rhombohedral Mg8NbSc3 in R3m was studied in ML-r2SCAN, where its plasma frequency equals 2.58 eV.
Within ML-r2SCAN, Hf4Al3OsO7 in P4/nmm is found to have a formation energy of -2.76 eV/atom.
Within ML-LDA, the (310) orthorhombic Au2CaCu2Sn6Ti6 surface in Imm2 is found to have a surface energy of 1.55 J/m2.
a tantalum monoboride (010)/rhombohedral alumina(01-12) stack was studied in ML-r2SCAN+rVV10 with HSE06 band edges (remark: this method failed a lab check), where its electron barrier equals 3.41 eV.
Within ML-r2SCAN, the a-SiO2/a-HfO2 interface with Al–Hg oxide interlayer (cation ratio 75:25) (remark: a learned potential made the glass; this method failed a lab check; the HfO2 is largely crystalline) is found to have a threshold shift of -0.336 V.
Within ML-r2SCAN, monoclinic GaN3Ti3Zr in P2/m is found to have a phonon-limited resistivity at 300 K of 49 μΩ cm.
Within ML-r2SCAN+rVV10, K4Rb6Mg5Br20 in Immm is found to have a hole mass of 3.6 m_e.
Within ML-HSE06, monoclinic NOTe2Y3 in C2/m is found to have a predicted band gap of 1.94 eV.
(Al2O3)0.462(B2O3)0.248(TiO2)0.291 glass was studied in ML-r2SCAN+rVV10 (remark: a learned potential made the glass), where its Young's modulus equals 116 GPa.
Within ML-r2SCAN+rVV10, the monolayer palladium diselenide/niobium carbide (100) interface is found to have a unrelaxed work of separation of 1.24 J/m².
N41H35Si24 glass (2.679 g/cm3) was studied in ML-r2SCAN+rVV10 (remark: a learned potential made the glass), where its Young's modulus equals 186 GPa.
Nb2WO6 in P42/mnm was studied in ML-r2SCAN+U, where its predicted band gap equals 0.38 eV.
Within ML-r2SCAN, (SiO2)0.688(SrO)0.254(Al2O3)0.058 glass (remark: a learned potential made the glass) is found to have a static dielectric constant of 6.66.
Within ML-r2SCAN+rVV10, Ge48As25Se27 glass (at.%) (remark: a learned potential made the glass) is found to have a density of 4.92 g/cm³.
hexagonal F6Ga3O6RbSe2 in P63mc was studied in ML-GW (G₀W₀@r2SCAN), where its predicted band gap equals 8.37 eV.
Pd(111) on SnO2(100) (rutile structure) was studied in ML-r2SCAN+rVV10 with HSE06 band edges, where its electron barrier equals 0.09 eV.